Surrogate-model predictions

TiPtSn(110)/GdGaO3(100) stack by ML-estimated r2SCAN+rVV10 -> W_sep 1.8 J/m2
OsAl2(001)/YNiBi(100) stack by ML-estimated r2SCAN+rVV10 -> W_sep 2.28 J/m2
Pb(111)/LiO(10-10) stack by ML-estimated r2SCAN+rVV10 (remark: this method failed a lab check: work of separation) -> W_sep 0.43 J/m2
V3S(100)/PdSb2(100) stack by ML-estimated r2SCAN+rVV10 -> W_sep 2.26 J/m2
ScPd3(100)/InGaSb2(001) [zincblende (100)] stack by ML-estimated r2SCAN+rVV10 (remark: this method failed a lab check: work of separation) -> W_sep 2.31 J/m2
KPrTe2(0001)/cubic C(111) stack by ML-estimated r2SCAN+rVV10 -> W_sep 0.98 J/m2
HfB12(100)/SnO(001) stack by ML-estimated r2SCAN+rVV10 (remark: this method failed a lab check: work of separation) -> W_sep 1.18 J/m2
Cu3Au(111) deposited on TiN(001) by ML-estimated r2SCAN+rVV10 (remark: this method has passed no lab check, and failed one on pairs that react) -> W_sep 1.78 J/m2